Estimates, from a fitted model

Keep in mind that the ML-estimated resistivity ρ of P4/mbm Ti₃Si₂ is 74 μΩ-cm.